The following values are all machine-learning estimates of the named functional's results, rather than calculations or measurements. Some random noise has been added.

The ML-predicted HSE06 neutral-state binding energy for the first-neighbour pair formed by F at an interstitial site and S at a site normally held by Si in SiGe is 1.26 eV.
What does ML-predicted HSE06 give for the association energy (energy released on pairing, with all species neutral) of Si (Fd-3m) with Sc at an interstitial site sitting right next to S at an interstitial site? 1.8 eV.
[ML-predicted HSE06] The vacancy-dopant cluster binding energy (amount by which the neutral cluster lies below all its isolated neutral parts) for a monovacancy with one Sn and two Sb substituted in its first shell in Si (Fd-3m) is 4.1 eV.
As for one Co atom in an interstitial position trapped by the Se2V complex in Si, the interstitial binding energy (relative to the existing neutral cluster and a distant neutral interstitial, positive if bound) with ML-predicted HSE06 comes out at 2.6 eV.
The table lists the ML-predicted HSE06 attachment energy (one extra neutral interstitial joining a neutral cluster, positive if bound) for germanium containing a single Na interstitial attached to a dopant-vacancy complex of composition SnV as 1.94 eV.
The trapping energy (energy released when the neutral cluster binds one more neutral interstitial) for the complex formed when an extra N atom between lattice sites joins the AlV cluster in germanium, according to ML-predicted HSE06, is 3.9 eV.
The pair binding energy (energy of the isolated neutral defects minus that of the neutral pair) that ML-predicted HSE06 assigns to a single Ti interstitial as a nearest neighbour of one Zr atom in an interstitial position in germanium is about 1.7 eV.
Applied to a cluster of one Te and two In substituted next to a vacancy in Si (Fd-3m), ML-predicted HSE06 gives the total binding energy (neutral cluster relative to all its separate neutral parts, positive if bound) as 6.29 eV.
With exchange and correlation described by ML-predicted HSE06, the interstitial binding energy (relative to the existing neutral cluster and a distant neutral interstitial, positive if bound) for a complex of one vacancy and two Se on adjoining lattice sites in Ge (Fd-3m) with an extra Ag atom between lattice sites attached is 2.36 eV.
With the ML-predicted HSE06 functional, the total complex binding energy (summed formation energies of the neutral constituents minus that of the neutral cluster) for the vacancy-centred Zn2SbV cluster in Si works out to 5.38 eV.
The ML-predicted HSE06 functional places the pair binding energy (neutral charge states, negative if unbound) for substitutional N directly beside a single Ni atom replacing Ge in Ge at 1.6 eV.
System: one Cr atom in an interstitial position paired with one Te atom in place of a host Ge atom at nearest-neighbour distance in germanium; functional: ML-predicted HSE06; defect binding energy (pair and separate parts all uncharged, positive means bound): 0.59 eV.
The ML-predicted HSE06 data give the stepwise interstitial binding energy for Ti at an interstitial site attached to the vacancy-dopant cluster P4V in Ge (Fd-3m) (remark: all defects neutral) as about 2.9 eV.
Within ML-predicted HSE06, the binding energy (drop in energy from two distant neutral defects to one neutral pair) for a vacancy on the Ge sublattice adjacent to the Pd_Ge substitutional defect in SiGe, ordered as zinc blende (the real alloy is random) comes to 1.9 eV.
The ML-predicted HSE06 result for the sequential binding energy (energy with which the preformed neutral cluster holds one further neutral interstitial) of an interstitial Ag atom held at the Se3V cluster in Si is about 2.6 eV.
Evaluating the overall cluster binding energy (all species neutral, positive when more stable than the fully separated parts) for the vacancy-dopant cluster TeB3V in Si (Fd-3m) with ML-predicted HSE06 gives 5.2 eV.
For a single W interstitial held at a vacancy decorated with three As on adjacent substitutional sites in Ge (Fd-3m), ML-predicted HSE06 gives the interstitial detachment energy (cost of moving the added interstitial far from the cluster, all species neutral) as 2.30 eV.
Going by ML-predicted HSE06, the neutral-interstitial binding energy for Ag at an interstitial site added to the dopant-decorated vacancy In2V in Ge (Fd-3m) should be about 2.5 eV.
